Approximate values from a learned model for real and hypothetical materials:

When R-3m Ca2PI(10-14) on Ccce AuSn4(010) is calculated with ML-r2SCAN+rVV10 (remark: this method failed a lab check), the work per unit area to separate the interface into two free surfaces is 0.76 J m⁻².

When Ba3RuH6O (P4/mbm, No. 127) is calculated with ML-r2SCANh, the static dielectric constant ε_0 is 14.7.

We ran ML-r2SCAN on a pair of Rh_Mg and Mg_Rh antisite defects in MgRh3Zn2 (P-3m1, No. 164) (charge: 0) and found that its ΔE for site exchange of a nearby atom pair is 1.11 eV.

We ran ML-r2SCAN+U+rVV10 on the TiNbV2O9Cl (001) surface (P4/n, No. 85) and found that its valence band maximum below the vacuum level is 8.59 eV.

When N7VO16 (P1, No. 1) is calculated with ML-r2SCAN+U, the average electron effective mass is 16.5 m_0.

We ran ML-r2SCAN on Bi2ZnSnO6 (P21/c) and found that its optical permittivity ε_opt is 5.83.

When SiSn2N4 (Pnnm, No. 58) is calculated with ML-r2SCAN, the predicted energy gap is 1.55 eV.

When an In_Li center in LiInO2 (lithium indate) (R-3m, No. 166) (in the growth limit that most favours this defect) is calculated with ML-r2SCAN with HSE06 band edges (remark: further charges may be stable), the formation energy (E_F = E_g/2) is -1.07 eV.

We ran ML-PBEsol on Ni7CuSi16 (Fm-3m, No. 225) and found that its intrinsic resistivity at 300 K is 6.8 μΩ·cm.

We ran ML-r2SCAN+rVV10 on BaB5HN6 (P1, No. 1) and found that its ΔE_f is -1.27 eV per atom.

We ran ML-r2SCAN on SrLi3Ir2 (P3m1, No. 156) and found that its direction-averaged coefficient of linear thermal expansion (CLTE) at room temperature is 15.8 ppm/K.

We ran ML-HSE06 on TiBe2Ag6Sb2O12 (P-3m1, No. 164) and found that its predicted energy gap is 2.16 eV.

When a film of BeO(11-20) (P63mc) on SrTiN2(001) (P4/nmm) is calculated with ML-r2SCAN+rVV10 (remark: this method failed a lab check), the work per unit area to separate the interface into two free surfaces is 1.00 J m⁻².

When a dilute Ag solute in Rh (Fm-3m) is calculated with ML-r2SCAN, the solution energy relative to the elemental solute is 1.13 eV.

We ran ML-r2SCAN+rVV10 on P63/mmc Hf(0001) on I4/mmm Bi2O2Te(112) (remark: this method failed a lab check) and found that its work per unit area to separate the interface into two free surfaces is 3.25 J m⁻².

We ran ML-r2SCAN on NaScSe2 (R-3m) (temperature: 300) and found that its lattice contribution to the thermal conductivity at room temperature (directional average, single isotope per element, r2SCAN + BTE) is 4.5 W/(m·K).

When CrTiF6 (I4/mmm, No. 139) is calculated with ML-r2SCAN+U (remark: without LO-TO splitting), the highest Γ-point phonon frequency is 633 cm^-1.

We ran ML-r2SCAN on copper containing dissolved strontium at 400 kelvin and found that its grain boundary segregation free energy is -2.00 eV.

When K2AsS3 (C2/m, No. 12) is calculated with ML-r2SCAN+rVV10, the G is 8.6 GPa.

We ran ML-r2SCAN on PrMg4N8 (P63/mmc, No. 194) (remark: 4f levels left out) and found that its predicted energy gap is 0.00 eV.

When amorphous Al13.3Zr12.6Ta8.2O65.8 is calculated with ML-r2SCAN with HSE06's shift (remark: a learned potential made the glass; this method failed a lab check), the predicted Tauc bandgap E_g is 4.99 eV.

When the C14H30O22S2Zn (010) surface (P-1, No. 2) is calculated with ML-r2SCAN+rVV10, the valence band maximum below the vacuum level is 5.76 eV.

When Pnnm CrB4(001) on I-42d AgAlSe2(101) is calculated with ML-r2SCAN+rVV10 with HSE06 band edges (remark: this method failed a lab check), the n-type barrier height is 0.91 eV.

We ran ML-r2SCAN on a neutral V_F center in AgZnF3 (P-1, No. 2) (F-rich growth conditions) and found that its formation enthalpy is 4.14 eV.

When the interface of CdxZn1−xO (x = 0.125) with CdxZn1−xO (x = 0.0625) (substrate: Cd0.24Zn0.76O(10−10)) is calculated with ML-HSE06 + SOC (remark: this method failed a lab check), the CBM of the second layer relative to the first layer is 0.13 eV.

When a film of Sn3Ca on a-HfO2 is calculated with ML-r2SCAN (remark: a learned potential made the glass), the work of separation with slabs frozen at the interface geometry is 1.62 J m⁻².

We ran ML-r2SCAN on LiCrS2 (R3m, No. 160) and found that its average electron effective mass is 0.94 m_0.

We ran ML-r2SCAN on a neutral V_B center in La3WB7 (Cmcm, No. 63) (B-rich growth conditions) and found that its formation enthalpy is 2.10 eV.

We ran ML-r2SCAN+U on CaNiO3 (P63/mmc, No. 194) and found that its average electron effective mass is 1.54 m_0.

When an Au_i center in Au3Cu3Se2S8 (P1, No. 1) (in the growth limit that most favours this defect) is calculated with ML-r2SCAN with HSE06 band edges (remark: further charges may be stable), the formation energy (E_F = E_g/2) is 1.31 eV.

When In0.625Al0.1875Ga0.1875As/InP0.625Sb0.375 on AlAs(001) is calculated with ML-HSE06 + SOC (remark: this method failed a lab check), the CBM of the second layer relative to the first layer is 0.04 eV.

We ran ML-r2SCAN+rVV10 on P63/mmc MnAs(10-11) on P-3m1 SrMg2As2(0001), fit 2 (remark: this method failed a lab check) and found that its work per unit area to separate the interface into two free surfaces is 1.23 J m⁻².